Estimates for ideal, clean interfaces

Formula; Method; Remark; Result
trigonal Nd₂O₂Se(0001)/trigonal TiS₂(0001) junction; surrogate r2SCAN+rVV10; -; work of separation per unit area 0.6 J/m2
hexagonal Ru(0001)/SiO₂(110) (I4̄2d) junction; surrogate r2SCAN+rVV10; this method failed a lab check: work of separation; work of separation per unit area 1.7 J/m2
cubic SrTiO₃(110)/half-Heusler ThNiSn(110) junction; surrogate r2SCAN+rVV10; -; work of separation per unit area 1.8 J/m2
hexagonal SrAs(101̄0)/cubic NaBr(100) junction; surrogate r2SCAN+rVV10; -; work of separation per unit area 0.5 J/m2
TaN(101̄0) (P6̄2m)/P-AuBr(001) junction; surrogate r2SCAN+rVV10; this method failed a lab check: work of separation; work of separation per unit area 1.4 J/m2
fcc Au(100)/cubic Ir(100) junction; surrogate r2SCAN+rVV10; -; work of separation per unit area 3.5 J/m2
lithium niobate-structured LiTaO₃(112̄0)–Os(0001) interface; surrogate r2SCAN+rVV10; this method failed a lab check: a work of adhesion's change between two substrates; interface separation energy 1.6 J/m2
orthorhombic Cr₃C₂(001)/cubic V₃Sn(100) junction; surrogate r2SCAN+rVV10; -; work of separation per unit area 4.6 J/m2
Fm-3m Pt(111) on P6/mmm VB2(10-11); surrogate r2SCAN+rVV10; -; work of separation per unit area 3.8 J/m2
tetragonal Mo₂B(101)/C15 HfMo₂(100) junction; surrogate r2SCAN+rVV10; -; work of separation per unit area 5.1 J/m2
trigonal SiTe₂(0001)/monoclinic TiO(201̄) junction; surrogate r2SCAN+rVV10; -; work of separation per unit area 1.9 J/m2
hexagonal Ti(101̄1)/orthorhombic SrSn(111) junction; surrogate r2SCAN+rVV10; -; work of separation per unit area 2.1 J/m2